Please note that all values here are machine-learned estimates of the indicated method's results, not actual calculations or measurements. Some random noise has been added.

For the binding energy (positive if they attract) (between neutral defects) for Ba on Zn's site next to Li on Zn's site in zinc-blende ZnSe (F-43m), the ML-HSE value is 0.64 eV.
The table lists the ML-HSE sequential binding energy (energy with which the preformed neutral cluster holds one further neutral interstitial) for a single Sb2V defect in α-Ge with one aluminum atom in an interstitial position attached as 4.16 eV.
In ML-r²SCAN, the dopant segregation energy (best interface site relative to the semiconductor interior, negative if the interface is preferred) associated with one tungsten atom in an interstitial position located at the Si(110)/Hf5Ge3 boundary (remark: an idealized interface) is -4.2 eV.
The entry for Ag(111) bonded to Sr-terminated SrHfO3(010) with manganese at 1/4 monolayer coverage in between (remark: not checked against measurements) records the ML-r²SCAN interfacial work of separation as 1.3 J/m2.
ML-r²SCAN interface segregation energy for the In_Si substitutional defect at the interface that Si(111) forms with V3B2 (relaxed from COD 1510850) (remark: an idealized interface): -1.8 eV.
Property: binding energy E<sub>b</sub> (positive = bound) for neutral pair from neutral constituents; system: a complex of a Bi substitutional on Ca and a Hf substitutional on Ca (Bi<sub>Ca</sub>–Hf<sub>Ca</sub>) in fluorite CaF<sub>2</sub>; ML-HSE value: 0.4 eV.
Q: What is the ML-r²SCAN+rVV10 work of separation (relaxed separated slabs minus the joined interface, per unit area, with the impurity on its preferred side) for N-terminated tungsten carbide-structured TaN(0001) covered first with 10.5 atoms of hydrogen per square nanometre and then with In(101) (remark: this method has passed no lab check, and failed one on pairs that react)? A: about 0.6 J/m2.
Modelling a vacancy of Al next to Br on O's site in rhombohedral LaAlO3 (R-3c) with ML-HSE, one finds that the pair binding energy for neutral defects (energy cost of separating the pair) is 6.1 eV.
Q: What is the ML-r²SCAN+rVV10 separation energy per unit area (after relaxation, impurity kept on the side that minimizes the energy) for Cr(110) on rutile-structured TiO2(100) with 4.9 oxygen atoms per square nanometre trapped beneath the film (remark: this method failed a lab check: a work of adhesion's change between two substrates)? A: about 1.4 J/m2.
The pair binding energy (isolated defects minus complex) for neutral pair from neutral constituents obtained with ML-HSE for Al on Si's site next to Te on O's site in ZrSiO4 (I41/amd) is about 1.8 eV.
The entry for Ag(001) on β-gallia-structured Ga2O3(100) with zirconium impurities at 7.1e14 cm⁻² where the two meet (remark: this method failed a lab check: a work of adhesion's change between two substrates) records the ML-r²SCAN+rVV10 work of separation (relaxed separated slabs minus the joined interface, per unit area, with the impurity on its preferred side) as 1.5 J/m2.
With exchange and correlation described by ML-HSE, the pair binding energy for neutral pair from neutral constituents (energy released on pairing) for the Sr-F pair (Sr_Ga–F_i) in zinc-blende GaP (F-43m, No. 216) is 1.2 eV.
This section concerns the scandium interstitial neighboring the sodium interstitial in zinc-blende SiGe (F-43m, alloy in an ordered configuration), whose E_bind for neutral defects (positive means attraction) in ML-HSE is 0.95 eV.
Note that the ML-HSE binding energy (positive if they attract) (between neutral defects) for a Br–Mo defect pair ($\mathrm{Br_{Ge}}$–$\mathrm{Mo_{i}}$) in diamond-cubic Ge is about 2.0 eV.
At the ML-HSE level, the complex binding energy for neutral defects (positive = bound) for the hafnium–zirconium complex (Hf_Si–Zrᵢ) in zinc-blende Si₀.₅Ge₀.₅ (ordered alloy structure) is 1.4 eV.
Result for ε-TaN-structured TaN(11-20) covered first with sulfur at 0.40 monolayer coverage and then with Cu(111) (remark: this method has passed no lab check, and failed one on pairs that react), ML-r²SCAN+rVV10 level, relaxed work of separation (cost per unit area of detaching the film, with the impurity on the more favourable face): 0.5 J/m2.
